Approximate values from a learned model.

With ML-r²SCAN, we obtain for N2O5 (P63/mmc) a predicted band gap of 2.09 eV.

With ML-r²SCAN, we obtain for LuGaIr (P-62m, no. 189) a predicted band gap of 0.00 eV.

With ML-r²SCAN, we obtain for Cs$_{2}$SeOF$_{4}$ (Cmcm, no. 63) a predicted band gap of 5.64 eV.

With ML-r2SCAN+rVV10, we obtain for TlMoO$_{2}$F$_{3}$ (Imma, no. 74) a predicted band gap of 3.39 eV.

With ML-r2SCAN+rVV10, we obtain for cesium metaborate (P4$_{1}$2$_{1}$2, no. 92) a predicted band gap of 4.87 eV.

Calculations on La$_{2}$FeSi$_{8}$ (P4/mmm, no. 123) with ML-GGA-PBEsol yield a predicted band gap of 0.00 eV.

Calculations on FeIr$_{4}$Si (P-3m1, no. 164) with ML-r²SCAN yield a predicted band gap of 0.00 eV.

Calculations on Ag$_{9}$AlS$_{6}$ (P1, no. 1) with ML-r2SCAN+D4 yield a predicted band gap of 0.68 eV.

With ML-r2SCAN+rVV10, we obtain for Al2TeF4 (Fmmm) a predicted band gap of 1.59 eV.

With ML-r2SCANh, we obtain for GeSi$_{6}$Se$_{12}$S$_{2}$ (I-4, no. 82) a predicted band gap of 3.01 eV.

Calculations on As$_{3}$F (P-3, no. 147) with ML-r2SCAN+rVV10 yield a predicted band gap of 1.07 eV.

With ML-r2SCAN+rVV10, we obtain for TlHo$_{3}$V$_{2}$ (Immm, no. 71) (remark: 4f levels left out) a predicted band gap of 0.00 eV.